cubic Ga2Ni3V2Zn (space group Pn-3m, No. 224) was studied in ML-r2SCAN, where its formation energy equals -0.28 eV/atom.